At the ML-r2SCAN with HSE06 band edges level, Dy(Ga) in Ga₇AlO₁₂ (P1̄) (in the growth regime where the defect forms most readily) (remark: further charges may be stable) shows a formation energy with Fermi level in mid gap of 1.56 eV. At the ML-r2SCAN with HSE06 band edges level, S vacancy in YCuS2 (Pnma) (in the growth that favours it most) (remark: further charges may be stable) shows a formation energy with Fermi level in mid gap of 3.17 eV. According to an ML model of the study of a defect (r2SCAN, against HSE06's band edges), N(F) in magnesium fluoride (MgF₂) (Pa3̄) (remark: further charges may be stable) has a defect's formation energy in mid-gap, under the growth that favours it of 4.04 eV. According to ML-r2SCAN+rVV10 with HSE06 band edges, Be(In) in In₂AsP (P4̄m2) (in the growth regime where the defect forms most readily) (remark: further charges may be stable) has a formation energy with Fermi level in mid gap of 0.63 eV. According to ML-r2SCAN with HSE06 band edges, Zn(N) in C₁₁H₁₆N₂O₆Zn (P1) (in the growth regime where the defect forms most readily) (remark: further charges may be stable) has a formation energy with Fermi level in mid gap of 3.23 eV. According to ML-r2SCAN with HSE06 band edges, Li(Cd) in CdRh₂Se₄ (Fd3̄m) (in the growth regime where the defect forms most readily) (remark: further charges may be stable) has a formation energy with Fermi level in mid gap of 0.11 eV. According to ML-r2SCAN+rVV10 with HSE06 band edges, Ba on Ge's site in Ge2TeSe (P21/m) (in the growth that favours it most) (remark: further charges may be stable) has a formation energy with Fermi level in mid gap of 1.09 eV. According to ML-r2SCAN with HSE06 band edges, Rh(Cd) in Cd₂HfTiN₄ (I4̄) (in the growth regime where the defect forms most readily) (remark: further charges may be stable) has a formation energy with Fermi level in mid gap of 2.88 eV. According to ML-r2SCAN+rVV10 with HSE06 band edges, Er(Si) in silicon monoxide (SiO) (Pca2₁) (in the growth regime where the defect forms most readily) (remark: further charges may be stable) has a formation energy with Fermi level in mid gap of 3.53 eV. At the ML-r2SCAN+rVV10 with HSE06 band edges level, Sb(Sn) in tetragonal barium tetrafluorostannate (in the growth regime where the defect forms most readily) (remark: further charges may be stable) shows a formation energy with Fermi level in mid gap of 0.51 eV. At the ML model of the study of a defect (r2SCAN, against HSE06's band edges) level, Hᵢ in Li₄HfS₄ (Pnma) (remark: further charges may be stable) shows a defect's formation energy in mid-gap, under the growth that favours it of 1.69 eV. At the ML-r2SCAN with HSE06 band edges level, Gd on Mg's site in MgMoO4 (P2/c) (in the growth that favours it most) (remark: further charges may be stable) shows a formation energy with Fermi level in mid gap of -0.75 eV.